Estimates, from a fitted model

# ML-estimated band-gap energy [eV]; ML-estimated bulk modulus K [GPa]; ML-estimated modulus of rigidity [GPa]; ML-estimated formation enthalpy [eV/atom]; ML-estimated θ_D [K]
CuBiP2S6, 1.48 32.5 18.0 -0.33 233
Mg0.45Ni0.55V2O6, 1.93 79 40.8 -2.31 469
ZrW3O8, 1.25 231 98 -2.46 461
Sr3Bi2TeO9, 2.56 107 46.3 -2.12 330
In4Cu6Ge3S11, 1.70 67 27.3 -0.50 286
Ge0.95Se0.2S0.8, 1.49 37.5 21.8 -0.33 257
Ba2ZnBr2O2, 3.81 42.9 21.7 -2.54 222
Cs2SiBr5.38I0.62, 3.15 11.5 5.5 -1.45 112